Y2TbIn2 (space group P4/mbm, No. 127) | ML-r²SCAN | interband ε2 (5 eV): 8.01
ScNi6Sn (space group P4/mmm, No. 123) | ML-r²SCAN | interband ε2 (5 eV): 8.8
Cu9Ni3Sn4Se8S8 (space group I-4, No. 82) | ML-r²SCAN | interband ε2 (5 eV): 6.40
ZrCo4Au (space group Pna21, No. 33) | ML-r²SCAN | interband ε2 (5 eV): 8.23
MgCoNiZn (space group F-43m, No. 216) | ML-r²SCAN | interband ε2 (5 eV): 6.55
La3ZrS4 (space group P2/c, No. 13) | ML-r²SCAN | interband ε2 (5 eV): 4.39
CoZnGa (space group Pmmm, No. 47) | ML-r²SCAN | interband ε2 (5 eV): 10.8
TiRhCuMn (space group I-4m2, No. 119) | ML-r²SCAN | interband ε2 (5 eV): 8.7
YMgNi2 (space group P4/mmm) | ML-r²SCAN | interband ε2 (5 eV): 5.91
AuNi2 (space group Fd-3m) | ML-r²SCAN | interband ε2 (5 eV): 5.81
HfMn2ReGe2Sb2 (space group P-3m1, No. 164) | ML-r²SCAN | interband ε2 (5 eV): 12.1
Hf6CoAg (space group Pm-3) | ML-r²SCAN | interband ε2 (5 eV): 6.81